Machine-learning estimates for real and hypothetical materials (not first-principles results):

compound & theory & remark & average cation coordination number \\
\hline
Si$_{0.84}$K$_{0.16}$O$_{1.76}$ glass & ML-r2SCAN+rVV10 & a learned potential made the glass & 4.47 \\
amorphous Pt57Sr27Si16 oxide & ML-r2SCAN+rVV10 & a learned potential made the glass & 5.26 \\